Estimates, from a fitted model

# ML-estimated effective mass [free electron masses]; ML-estimated zero-frequency dielectric constant; ML-estimated enthalpy of formation [eV/atom]; ML-estimated Debye temperature [K]; ML-estimated modulus of compression [GPa]
ZnCl: 0.52 7.5 -1.16 183 18.0
MnTl₄SeS₂: 0.34 25.1 -0.48 124 25.8
La₁.₈K₀.₂O₃: 1.4 24.4 -3.61 364 110
Mg₄HfN₄: 0.40 15.0 -1.23 585 133
TbScZnO₄: 0.56 15.1 -3.33 472 150
Cmcm EuSe3: 0.9 13.0 -1.22 189 38.5
InGaCu₃O₆: 0.9 11.0 -1.39 417 158
SnC: 0.19 12.7 0.49 465 139
HgRh₂Se₄: 0.15 18.7 -0.44 184 93
SrTb₂ZnO₅: 0.80 18.3 -3.26 409 133
Zn₂Ge: 0.14 21.8 -0.04 321 71
magnesium germanium diarsenide: 0.10 12.2 -0.34 296 63
Nd0.2Tb0.8I3: 1.2 7.8 -1.60 124 17.6
KTb₂Al₅S₁₁: 1.1 11.9 -1.67 296 39.6
Zn0.49Mn0.51Se: 0.37 9.0 -0.84 234 56
Zn1.15Pr0.7BiSn0.15O4: 0.62 30.0 -2.07 318 92
Al₂S₂.₉Te₀.₁: 0.64 11.0 -1.33 403 59
Fd-3m Si0.92As0.08: 0.31 12.1 -0.06 547 86
BeP₂Sn: 0.37 11.5 -0.28 441 80
NaAg₃Se₂: 0.17 15.7 -0.42 170 43.2
Li₉La₃H₂Cl₂₀: 20 8.3 -2.18 258 27.7
Cd₁.₄₂Ca₀.₀₃In₁.₁Sn₀.₄₅O₄: 0.20 15.6 -1.70 367 159
YbFeZn₃O₆: 17 13.5 -2.21 410 143
C₃N: 1.0 4.23 0.19 520 40.2